{"compound": "Ge39Sn23Te35Sb3 glass", "method": "ML-r2SCAN with HSE06's shift", "remark": "a learned potential made the glass; this method failed a lab check", "estimated Tauc gap [eV]": 0.27}